# ML estimates for known or invented materials (not simulated directly)

Compound & Space group & System & Functional & Remark & Result \\
\hline
cubic Cd3SrO4 & Pm-3m, No. 221 & - & ML-DFT-HSE06 & - & predicted Eg 0.92 eV \\
tetragonal SnCaAs2 & I-42d, No. 122 & point defect V_Ca & ML-DFT-HSE06 & further charges may be stable & donor level (+/0) above Ev 0.18 eV \\
magnesium phosphide (110) covered by beryllium selenide (110) & - & - & ML-r²SCAN+rVV10 with HSE06 band edges & - & VBO (BeSe − Mg3P2) -0.12 eV \\
NiAl(110) on W2C(111) (ζ-Fe2N structure) & - & - & ML-r²SCAN+rVV10 & this method failed a lab check & work of interfacial separation per unit area 3.06 J m⁻² \\
rhombohedral PbCaNa2Cl6 & R3, No. 146 & - & ML-r²SCAN+rVV10 & - & effective hole mass 5.4 mₑ \\
monoclinic LiNiCa2P2 & Cc, No. 9 & - & ML-DFT-r2SCAN & - & shear elastic modulus 43.1 GPa \\
tetragonal ZnAl3 & P4/mnc, No. 128 & - & ML-r²SCAN, quasi-harmonic to first order & - & r2SCAN-calculated average linear thermal expansivity at T = 300 K 19.3 ppm/K \\
lanthanum silicon yttrium oxide glass (La0.56Si0.29Y0.15O1.645) & - & - & ML-DFT-r2SCAN & a learned potential made the glass & formation energy per atom (ΔEf) -3.47 eV per atom \\
trigonal Ta2MgSrBa2O9 & P-3m1, No. 164 & - & ML-evGW0 & - & predicted Eg 5.82 eV \\
triclinic RhSnAg2KSe5 & P1, No. 1 & - & ML-DFT-r2SCAN & - & effective hole mass 0.79 mₑ \\
tetragonal GaInAg2S4 & I-4, No. 82 & - & ML-DFT-HSE06 & - & predicted Eg 1.84 eV \\
platinum mononitride/a-Al2O3 stack & - & - & ML-DFT-r2SCAN & a learned potential made the glass & W_sep (unrelaxed) 1.44 J m⁻² \\